Estimates, from a fitted model

Columns: ML-estimated electrical resistivity [μΩ cm]; ML-estimated tensile modulus [gigapascals]; ML-estimated thermal conductivity λ [W/(cm K)]; ML-estimated volume per atom [Å³]
Sr₃Pt₄Sn₁₃ (Pm3̄n, cubic): 60 66 0.14 24.5
CeAgGe₃: 72 96 0.12 20.7
Mn₅SiMo₂: 204 236 0.059 12.90
GeNi₂: 38.1 135 0.22 11.61
Ni₈PtSe₈: 100 103 0.09 16.00
MnZnAu₂: 17.4 76 0.44 15.90
NaCu: 8.2 23.9 0.9 21.1
Zr₄BP₃ (P6₃/mmc, hexagonal): 60 241 0.20 16.85